# Estimates from a network trained on simulations for real and hypothetical materials (not simulated directly)

We ran ML-DFT-HSE06 on tin indium selenide (Sn2In2Se5) (space group P-3m1) and found that its E_f is -0.51 eV atom⁻¹.